Surrogate-model predictions

compound; space group; system; theory; result
4H-SiC; -; B on the Si sublattice and Nb at a site normally held by Si on neighbouring sites; ML-estimated HSE06; neutral binding energy 2.19 eV
germanium; -; Ba on Ge's site next to In on Ge's site; estimated HSE06; binding energy (positive if they attract) (Ba_Ge(0) + In_Ge(-1) → Ba_Ge–In_Ge(-1)) 0.71 eV
c-BN; -; Ga substituting for B next to one C atom in place of a host B atom; estimated HSE06; binding energy (positive if they attract) (C_B(+1) + Ga_B(0) → C_B–Ga_B(+1)) 0.17 eV
zinc-blende GaP; F-43m; interstitial Cu next to interstitial Mn; estimated HSE06; binding energy (positive if they attract) (Cu_i(+1) + Mn_i(0) → Cu_i–Mn_i(+1)) 0.41 eV